Machine-learning estimates, not calculations

With estimated r²SCAN+rVV10, we obtain for P6222 NbSi2(10-10) on Pnma Ca3AsN(100) (remark: this method failed a lab check: work of separation) a W$_{sep}$ of 2.53 J/m^2.

With estimated r²SCAN+rVV10, we obtain for HfSi(210) (Pnma)/K$_{2}$S$_{3}$(010) (Cmc2$_{1}$) (remark: this method failed a lab check: work of separation) a W$_{sep}$ of 1.87 J/m^2.

With estimated r²SCAN+rVV10, we obtain for La(100) (Fm$\bar{3}$m)/GaP(100) (F$\bar{4}$3m) (remark: this method failed a lab check: work of separation) a W$_{sep}$ of 3.69 J/m^2.

With estimated r²SCAN+rVV10, we obtain for Co$_{2}$FeAl(111) (Fm$\bar{3}$m)/Nb$_{6}$C$_{5}$(110) (C2/m) a W$_{sep}$ of 4.42 J/m^2.

With estimated r²SCAN+rVV10, we obtain for ZrRu(100) (Pm$\bar{3}$m)/PtGe(011) (Pnma) a W$_{sep}$ of 3.36 J/m^2.

Calculations on P42/mnm IrO2(110) on Pm-3m HoRh(100) with estimated r²SCAN+rVV10 yield a W$_{sep}$ of 4.98 J/m^2.

With estimated r²SCAN+rVV10, we obtain for TiRe(110) (Pm$\bar{3}$m)/SrTa$_{2}$O$_{6}$(001) (Pnma) (remark: this method failed a lab check: work of separation) a W$_{sep}$ of 2.07 J/m^2.

With estimated r²SCAN+rVV10, we obtain for Im-3m Ta(111) on P6/mmm HfB2(10-11) a W$_{sep}$ of 4.14 J/m^2.

With estimated r²SCAN+rVV10, we obtain for MnAs(10$\bar{1}$0) (P6$_{3}$/mmc)/ScPd$_{3}$(111) (Pm$\bar{3}$m) a W$_{sep}$ of 2.28 J/m^2.

With estimated r²SCAN+rVV10, we obtain for Ba(110) on SiC(10$\bar{1}$0) (4H structure) (remark: this method failed its lab check) a W$_{sep}$ of 2.31 J/m^2.

With estimated r²SCAN+rVV10, we obtain for Cmce Ga(111) on Pm-3m FeNi3(111) a W$_{sep}$ of 3.31 J/m^2.

With estimated r²SCAN+rVV10, we obtain for C2/m Ga4GeO8(001) on P-43m Cu3TaTe4(100) a W$_{sep}$ of 0.65 J/m^2.

Calculations on CsO(011) (Immm)/Ba$_{2}$ZrO$_{4}$(001) (I4/mmm) with estimated r²SCAN+rVV10 yield a W$_{sep}$ of 0.2 J/m^2.

With estimated r²SCAN+rVV10, we obtain for Fm-3m LaSb(100) on Pn-3m SiC2N4(110) (remark: this method failed a lab check: work of separation) a W$_{sep}$ of 0.44 J/m^2.

Calculations on Ba(110) on Nb2O5(110) (B-type pentoxide structure) with estimated r²SCAN+rVV10 (remark: this method failed a lab check: a work of adhesion's change between two substrates) yield a W$_{sep}$ of 2.16 J/m^2.

With estimated r²SCAN+rVV10, we obtain for Pm-3m HfRu(111) on P-6m2 MoP(10-10) a W$_{sep}$ of 4.48 J/m^2.

Calculations on ScPO$_{4}$(110) (I4$_{1}$/amd)/PdF$_{4}$(010) (Fdd2) with estimated r²SCAN+rVV10 yield a W$_{sep}$ of 0.57 J/m^2.

With estimated r²SCAN+rVV10, we obtain for Ti$_{2}$Se(010) (Pnnm)/LaMg(110) (Pm$\bar{3}$m) a W$_{sep}$ of 2.06 J/m^2.

Calculations on YGa$_{2}$(10$\bar{1}$1) (P6/mmm)/Cu$_{3}$TaSe$_{4}$(110) (P$\bar{4}$3m) with estimated r²SCAN+rVV10 (remark: this method failed a lab check: work of separation) yield a W$_{sep}$ of 1.14 J/m^2.

Calculations on ScSi(010) (Cmcm)/ZnS(10$\bar{1}$0) (P6$_{3}$mc) with estimated r²SCAN+rVV10 (remark: this method failed a lab check: work of separation) yield a W$_{sep}$ of 1.5 J/m^2.

With estimated r²SCAN+rVV10, we obtain for Ag$_{3}$Sn(100) (Pmmn)/Ba$_{3}$Nb$_{2}$O$_{8}$(0001) (R$\bar{3}$m) (remark: this method failed a lab check: work of separation) a W$_{sep}$ of 0.49 J/m^2.

With estimated r²SCAN+rVV10, we obtain for LaCu$_{2}$(10$\bar{1}$0) (P6/mmm)/ScAlN$_{2}$(110) (Pmc2$_{1}$) [wurtzite (10-10)] (remark: this method failed a lab check: work of separation) a W$_{sep}$ of 1.9 J/m^2.

Calculations on HoRh(110) (Pm$\bar{3}$m)/Hf$_{5}$Al$_{3}$N(10$\bar{1}$0) (P6$_{3}$/mcm) with estimated r²SCAN+rVV10 yield a W$_{sep}$ of 3.24 J/m^2.

With estimated r²SCAN+rVV10, we obtain for Co$_{2}$MnSn(100) (Fm$\bar{3}$m)/SnF$_{3}$(100) (Fm$\bar{3}$m) (remark: this method failed a lab check: work of separation) a W$_{sep}$ of 1.29 J/m^2.